{"formula": "Sr2Pt3InSi4", "sg": "P-4m2, #115", "xc": "ML-r2SCAN", "energy of formation [eV per atom]": -0.81}